| crystal | space group | functional | remark | highest zone-center phonon frequency [cm⁻¹] |
|---|---|---|---|---|
| ZnIn2Te2S2 | #5 | ML-r²SCAN+rVV10 | without LO-TO splitting | 303 |
| TlAgRhMo2O3(PO4)3 | P1 | ML-r²SCAN+U | without LO-TO splitting | 1148 |
| NaBiTi2O6 | R3 | ML-r²SCAN | without LO-TO splitting | 775 |
| LiGe3SbSe5 | #160 | ML-HSEsol | without LO-TO splitting | 288 |
| Co8As | #139 | ML-r²SCAN+rVV10 | without LO-TO splitting | 286 |
| LiAlSiS4 | P-42c | ML-r²SCAN+rVV10 | without LO-TO splitting | 563 |
| Li3SbO4 | P2/c | ML-r²SCAN | without LO-TO splitting | 718 |
| Na2In3Ga6Bi5O22 | #15 | ML-r²SCAN | without LO-TO splitting | 758 |